- rhombohedral Ge2Ir4ZnP3 in R3m, No. 160: ML-DFT-r2SCAN optical reflectivity R at 650 nm 46.9 %
- orthorhombic calcium gallate (CaGa2O4) in Fddd, No. 70: ML-DFT-HSE06 estimated direct gap Eg^dir 4.77 eV
- SrGeV2Se8 in P-3m1: ML-r2SCAN shifted to the HSE06 gap refractive index n (λ = 589 nm) 3.60
- monoclinic Cu2CdSnSe3S in Cm, No. 8, hydrogen interstitial defect, in the growth limit that most favours this defect: ML-r2SCAN with HSE06 band edges (remark: further charges may be stable) energy of formation for net charge -1 with the electron chemical potential at the VBM 2.84 eV
- monoclinic Sr3Pd2Zn4 in C2/m, No. 12: ML-DFT-r2SCAN imaginary part of the interband dielectric function at 1.25 eV 18.3
- hexagonal Cs3GeBi3O8 in P63mc, No. 186: ML-r2SCAN+rVV10 total magnetic moment per atom 0.000 μB/atom
- W2SeS7 in Fmmm: ML-r2SCAN+rVV10 V/N 23.4 Å^3/atom
- orthorhombic BaCaCu in Cmcm, No. 63: ML-DFT-r2SCAN Debye temperature θD 155 K